| crystal | symmetry | functional | electron effective mass [m_0] |
|---|---|---|---|
| NH₄AmHP₃O₁₀ | P1̄, No. 2 | ML-r²SCAN+rVV10 | 26.1 |